Learned estimates of DFT results for possibly hypothetical materials:

1. tetragonal Mn5GaSn4 (P4/mmm): ML-DFT (r2SCAN) reflectance at 633 nm 57 %
2. V7Nb5 (Immm): ML-DFT (r2SCAN) reflectance at 633 nm 57 %
3. monoclinic Y6Zn5Ir2Pt5 (C2/m): ML-DFT (r2SCAN) reflectance at 633 nm 55 %
4. tetragonal Ca2CuSn3Al4 (P-4m2): ML-DFT (r2SCAN) reflectance at 633 nm 56 %